At the ML-r²SCAN with HSE06 band edges level, Li on 6H-SiC(0001) (remark: this method failed a lab check) shows an n-type Schottky barrier height of 0.9 eV.

According to ML-r²SCAN with HSE06 band edges, the Zr3Si2/4H-SiC(000-1) metal-semiconductor junction (remark: this method failed a lab check) has an n-type Schottky barrier height of 1.3 eV.

At the ML-r²SCAN with HSE06 band edges level, the Nb4N5/Si(110) metal-semiconductor junction (remark: this method failed a lab check) shows an n-type Schottky barrier height of 0.5 eV.

According to ML-r²SCAN with HSE06 band edges, the ZrVSi/4H-SiC(0001) metal-semiconductor junction (remark: this method failed a lab check) has an n-type Schottky barrier height of 1.3 eV.

At the ML-r²SCAN with HSE06 band edges level, Ti3Cu4 on ZnO(0001) (remark: this method failed a lab check) shows an n-type Schottky barrier height of -0.7 eV.

According to ML-r²SCAN with HSE06 band edges, MoSi2 on diamond(001) (remark: this method failed a lab check) has an n-type Schottky barrier height of 4.5 eV.

At the ML-r²SCAN with HSE06 band edges level, the TiSi2/ZnO(10-10) metal-semiconductor junction (remark: this method failed a lab check) shows an n-type Schottky barrier height of -0.2 eV.

At the ML-r²SCAN with HSE06 band edges level, the Sc5Si3/diamond(001) metal-semiconductor junction (remark: this method failed a lab check) shows an n-type Schottky barrier height of 4.0 eV.

At the ML-r²SCAN with HSE06 band edges level, the Ti2Cu3/6H-SiC(0001) metal-semiconductor junction (remark: this method failed a lab check) shows an n-type Schottky barrier height of 0.9 eV.

At the ML-r²SCAN with HSE06 band edges level, the NbCr2/InAlAs2(001) metal-semiconductor junction (remark: this method failed a lab check) shows an n-type Schottky barrier height of 0.6 eV.

At the ML-r²SCAN with HSE06 band edges level, the Ca2In/AlGaN2(000-1) metal-semiconductor junction (remark: this method failed a lab check) shows an n-type Schottky barrier height of 2.1 eV.

At the ML-r²SCAN with HSE06 band edges level, the WIr3/AlGaN2(0001) metal-semiconductor junction (remark: this method failed a lab check) shows an n-type Schottky barrier height of 2.4 eV.

According to ML-r²SCAN with HSE06 band edges, Au5Sn on 4H-SiC(000-1) (remark: this method failed a lab check) has an n-type Schottky barrier height of 1.2 eV.

At the ML-r²SCAN with HSE06 band edges level, the MoP/AlAs(110) metal-semiconductor junction (remark: this method failed a lab check) shows an n-type Schottky barrier height of 0.8 eV.

According to ML-r²SCAN with HSE06 band edges, the TaPt2/Ge(001) metal-semiconductor junction (remark: this method failed a lab check) has an n-type Schottky barrier height of 0.6 eV.

At the ML-r²SCAN with HSE06 band edges level, the AuGa2/InAlP2(001) metal-semiconductor junction (remark: this method failed a lab check) shows an n-type Schottky barrier height of 1.3 eV.

At the ML-r²SCAN with HSE06 band edges level, AuIn2 on diamond(111) (remark: this method failed a lab check) shows an n-type Schottky barrier height of 4.1 eV.

According to ML-r²SCAN with HSE06 band edges, the IrSn2/Si(111) metal-semiconductor junction (remark: this method failed a lab check) has an n-type Schottky barrier height of 0.7 eV.

According to ML-r²SCAN with HSE06 band edges, the Ru2B3/BP(110) metal-semiconductor junction (remark: this method failed a lab check) has an n-type Schottky barrier height of 1.3 eV.

At the ML-r²SCAN with HSE06 band edges level, the Hf5Si3/Si(110) metal-semiconductor junction, with segregated B (remark: this method failed a lab check) shows an n-type Schottky barrier height of 0.4 eV.

According to ML-r²SCAN with HSE06 band edges, the TaNi2/Ga2AsSb(001) metal-semiconductor junction (remark: this method failed a lab check) has an n-type Schottky barrier height of 0.2 eV.

At the ML-r²SCAN with HSE06 band edges level, W2B on AlGaN2(0001) (remark: this method failed a lab check) shows an n-type Schottky barrier height of 1.4 eV.

According to ML-r²SCAN with HSE06 band edges, the W5Si3/4H-SiC(000-1) metal-semiconductor junction (remark: this method failed a lab check) has an n-type Schottky barrier height of 1.5 eV.

According to ML-r²SCAN with HSE06 band edges, the MgRh/GaN(0001) metal-semiconductor junction (remark: this method failed a lab check) has an n-type Schottky barrier height of 1.3 eV.